Estimated by a model fitted to DFT

## tetragonal CuGaS₂(110) with a monoclinic Ga₂Se₃(010) overlayer
ML-r2SCAN+rVV10 results
interfacial work of separation: 1.25 J/m2

## tetragonal MgF₂(110) with a cubic RuSi(110) overlayer
ML-r2SCAN+rVV10 results
interfacial work of separation: 0.59 J/m2

## Al(001) bonded to β-silicon nitride-structured Si₃N₄(101̄0)
ML-r2SCAN+rVV10 results
remark: this method failed its lab check
interfacial work of separation: 2.36 J/m2

## R-3m B(10-11) on Pnma Ca2Ge(100)
ML-r2SCAN+rVV10 results
interfacial work of separation: 2.54 J/m2

## D022 NbGa₃(001) with a D03 LaMg₃(100) overlayer
ML-r2SCAN+rVV10 results
interfacial work of separation: 2.25 J/m2

## TaN(101̄0) [P6̄m2] with a delafossite PtCoO₂(011̄2) overlayer
ML-r2SCAN+rVV10 results
interfacial work of separation: 2.4 J/m2

## hexagonal PrBr₃(112̄0) with a fcc Cu(111) overlayer
ML-r2SCAN+rVV10 results
remark: this method failed a lab check: work of separation
interfacial work of separation: 0.36 J/m2

## orthorhombic ZrGe₂(021) with an orthorhombic PtGe(001) overlayer
ML-r2SCAN+rVV10 results
interfacial work of separation: 2.07 J/m2